## tetragonal SrIn2Se4 (I422, No. 97)
ML-DFT-HSE06 results
predicted bandgap energy: 2.58 eV